ML estimates for possibly hypothetical materials (not simulated directly):

Calculations on the interface of KTaO₃ with Sr₀.₅Pb₀.₅Zr₀.₇₅Ti₀.₂₅O₃, (001) orientation, at the in-plane lattice constant of K₀.₅Na₀.₅Ta₀.₇₅Nb₀.₂₅O₃ with an ML model of a dielectric-dependent hybrid + spin-orbit coupling (remark: this method failed a lab check) yield a CBM of Sr₀.₅Pb₀.₅Zr₀.₇₅Ti₀.₂₅O₃ relative to KTaO₃ of 0.8 eV.
Calculations on In₃Cr₄Mg₃La₃Sr₃ in P6₃/mmc, #194 with ML-r²SCAN yield a Drude plasma energy ħΩ_p of 1.7 eV.